Estimates, from a fitted model

# ML-estimated volume per atom [Å³ per atom]; ML-estimated enthalpy of formation [eV/atom]; ML-estimated Young's modulus [GPa]; ML-estimated shear modulus [GPa]; ML-estimated hardness [GPa]
Cu3Zn6P5 (P42mc) is 16.18 -0.31 118 46.3 4.33
LiGd$_{2}$IrO$_{6}$ is 11.69 -2.59 137 52 7.7
Rb$_{2}$Br$_{4}$O$_{11}$ is 17.53 -0.44 25.2 10.0 1.28
BaAl$_{6}$O$_{6}$F$_{2}$H$_{5}$ is 10.87 -2.52 136 56 7.1
LiP3H2Si9 is 18.24 -0.11 87 35.4 5.9
V$_{5}$Pd$_{7}$ is 14.23 -0.20 199 72 3.72
HfH$_{16}$Cl$_{6}$Se$_{2}$N$_{2}$C$_{6}$ is 13.58 -0.44 13.3 5.2 1.11
As$_{2}$BrH$_{9}$O$_{11}$Si$_{2}$ is 11.10 -1.51 41.9 16.6 1.61
NaCd$_{4}$H$_{8}$ClO$_{2}$ is 13.24 -0.55 31.7 12.2 1.36
K$_{2}$CdV$_{2}$O$_{6}$Br$_{2}$ is 19.37 -2.11 38.0 14.8 2.31
AgLaO2 is 19.25 -2.40 73 26.0 3.76
Si$_{10}$H$_{8}$SO$_{2}$NF is 15.33 -0.56 34.4 13.7 2.84
RbBi$_{0.9}$Sb$_{0.1}$O$_{2}$ is 20.9 -1.48 37.9 14.6 1.89
Be$_{3}$In$_{2}$Si$_{6}$O$_{18}$ is 11.73 -2.91 189 70 11.2
KSbS3 (R-3) is 27.3 -0.65 25.4 9.9 0.64
Ce2CoGe4Pd is 19.48 -0.77 123 46.5 4.30
AgSiH6Te4N2F4 is 15.69 -0.92 24.6 9.6 1.51
Nd$_{2}$S$_{4}$O$_{11}$ is 14.57 -2.21 50 20.0 3.18
Pb6CCl15 is 26.1 -1.10 22.9 8.9 0.412
NaCs$_{2}$RhF$_{6}$ is 16.86 -2.65 54 21.8 2.55
ZrSe$_{2}$Br$_{12}$ is 33.6 -0.64 14.9 5.8 0.70
AuSBr is 26.0 -0.11 20.7 7.9 0.77
Al$_{6}$Au$_{5}$O$_{15}$F$_{3}$ is 11.31 -2.00 168 66 8.1
Cu$_{11}$Pd$_{2}$ is 12.31 -0.07 136 48.4 3.02
monoclinic Fe$_{3}$P$_{4}$H$_{8}$C$_{2}$O$_{12}$F$_{4}$ (P2$_{1}$/c) is 11.04 -1.67 50 20.2 3.12
GdCo3Ru4O12 is 10.39 -1.53 202 78 12.3
PrRbTe$_{2}$O$_{8}$ is 15.21 -1.92 96 37.4 4.59
MgSe$_{3}$ is 23.9 -0.70 49.6 19.6 1.74
SrO$_{2}$N$_{6}$H$_{4}$ is 10.77 -0.44 29.5 11.4 1.42
MnAu$_{3}$ is 16.52 -0.15 105 37.9 1.80
RbFeO is 22.3 -1.22 36.9 14.2 3.06
tetragonal Ge$_{2}$B (P4/nmm) is 14.98 0.07 161 67 8.6